ML-r2SCAN predicts that crystalline HfWC2/a-HfSiO4 (remark: a learned potential made the glass; this method failed a lab check) has an effective work function of 4.25 eV.
ML-r2SCAN gives Zr3TiPtRh3Au2 (P-3m1, trigonal) a B0 of 178 GPa.
ML-r2SCAN predicts that the (100) surface of VCoS (P42/mmc, tetragonal) has a surface energy σ of 1.39 J/m^2.
an ML model of the study of a defect (r2SCAN, against HSE06's band edges) gives nitrogen substituting for oxygen (N(O)) in HgZn3O4 (Pmn21, orthorhombic) (remark: further charges may be stable) a defect formation energy at mid-gap under the most favorable growth conditions of 4.42 eV.
ML-HSE06+SOC predicts that the GaAs0.5625Sb0.4375/In0.9375Ga0.0625P heterojunction grown on AlAs0.125Sb0.875(001) (remark: this method failed a lab check) has a band offset VBM(GaAs0.5625Sb0.4375) − VBM(In0.9375Ga0.0625P) of 0.65 eV.
ML-HSE06 gives C5H6O4Zn (P2/c, monoclinic) an estimated band gap of 6.34 eV.
ML-r2SCAN predicts that Cd4Hg8Sb6O27 (C2, monoclinic) has an elastic shear modulus of 42.7 GPa.
ML-r2SCAN gives the (11-3) surface of FeRuO4 (P21/c, monoclinic) a surface energy σ of 1.17 J/m^2.